Approximate values from a learned model for known or invented materials (not first-principles results):

[ML-r²SCAN+U and HSE06] Ba3Cr2O8 (P1): integrated intensity of the strongest infrared absorption band = 1817 km/mol
[ML-r²SCAN+U and HSE06] Ca3CoTa2O9 (P21/c): integrated intensity of the strongest infrared absorption band = 1723 km/mol
[ML-DFT-r2SCAN] Pb2(CSe3)I2 (C2): integrated intensity of the strongest infrared absorption band = 668 km/mol
[ML-r²SCAN and HSE06] Ag3WCl6 (P-4): integrated intensity of the strongest infrared absorption band = 348 km/mol
[ML-DFT-r2SCAN] Nd(HTiO2)3 (P6_3): integrated intensity of the strongest infrared absorption band = 5345 km/mol
[ML-DFT-r2SCAN] AgCa2GaS4 (I-42m): integrated intensity of the strongest infrared absorption band = 871 km/mol
[ML-r²SCAN+U and HSE06] MnFeSeO6 (P312): integrated intensity of the strongest infrared absorption band = 3211 km/mol
[ML-DFT-r2SCAN] BaTa2Ge3Se2O10 (P2_12_12): integrated intensity of the strongest infrared absorption band = 2454 km/mol
[ML-DFT-r2SCAN] Tl4V2O7 (P-3m1): integrated intensity of the strongest infrared absorption band = 6868 km/mol
[ML-r²SCAN+rVV10 and r²SCAN] KBeAs (P-6m2): integrated intensity of the strongest infrared absorption band = 901 km/mol
[ML-r²SCAN+U and HSE06] Sc2MnFeO6 (P2_1/c): integrated intensity of the strongest infrared absorption band = 1392 km/mol
[ML-DFT-r2SCAN] SrZn2O3 (Immm): integrated intensity of the strongest infrared absorption band = 931 km/mol
[ML-DFT-r2SCAN] Ca5ZnN4 (Pmmn): integrated intensity of the strongest infrared absorption band = 1887 km/mol
[ML-r²SCAN+U and HSE06] Al4Ge3WO16 (C2/c): integrated intensity of the strongest infrared absorption band = 3316 km/mol
[ML-DFT-r2SCAN] yttrium formate (R3m): integrated intensity of the strongest infrared absorption band = 3720 km/mol
[ML-r²SCAN and HSE06] AsPdF6 (P-1): integrated intensity of the strongest infrared absorption band = 661 km/mol
[ML-DFT-r2SCAN] Ag2ZnGa2S5 (Cm): integrated intensity of the strongest infrared absorption band = 542 km/mol
[ML-r²SCAN+U and HSE06] K3Bi(OH)6 (R-3c): integrated intensity of the strongest infrared absorption band = 2191 km/mol
[ML-r²SCAN+rVV10 and r²SCAN] cubic double perovskite strontium magnesium tungstate: integrated intensity of the strongest infrared absorption band = 3690 km/mol
[ML-DFT-r2SCAN] Sr4Ca9Cd4O17 (P4/mmm): integrated intensity of the strongest infrared absorption band = 5025 km/mol
[ML-DFT-r2SCAN] K3Ta3O6(GdO3)2 (P-62m): integrated intensity of the strongest infrared absorption band = 6161 km/mol
[ML-DFT-r2SCAN] Li18Y3S2NO13 (C2/m): integrated intensity of the strongest infrared absorption band = 3160 km/mol
[ML-r²SCAN and HSE06] CaLiH5 (C2/c): integrated intensity of the strongest infrared absorption band = 2602 km/mol
[ML-r²SCAN+U and HSE06] CaB2CrO6 (P-1): integrated intensity of the strongest infrared absorption band = 4858 km/mol